{"compound": "C15H11N3O3", "space_group": "Cc", "method": "ML-r2SCAN", "highest polar longitudinal optical phonon frequency [cm^-1]": 3302}
{"compound": "BCCa3Cl2N", "space_group": "P1", "method": "ML-r2SCAN", "highest polar longitudinal optical phonon frequency [cm^-1]": 1610}
{"compound": "As2Fe2Se7", "space_group": "P2_1/c", "method": "ML-r²SCAN+U and HSE06", "highest polar longitudinal optical phonon frequency [cm^-1]": 291}
{"compound": "MgAu2O4", "space_group": "I41/a", "method": "ML-r2SCAN", "highest polar longitudinal optical phonon frequency [cm^-1]": 676}
{"compound": "BrNaNiO6", "space_group": "P312", "method": "ML-r2SCAN", "highest polar longitudinal optical phonon frequency [cm^-1]": 739}
{"compound": "Mn3Si3Sn3TeSe14", "space_group": "Pnma", "method": "ML-r²SCAN and r²SCAN+rVV10", "highest polar longitudinal optical phonon frequency [cm^-1]": 471}
{"compound": "ordered Zr0.875Ti0.125O2", "space_group": "P1", "method": "ML-r2SCAN", "highest polar longitudinal optical phonon frequency [cm^-1]": 799}
{"compound": "Fr3S7Sb3Zn", "space_group": "P2", "method": "ML-r²SCAN and r²SCAN+rVV10", "highest polar longitudinal optical phonon frequency [cm^-1]": 384}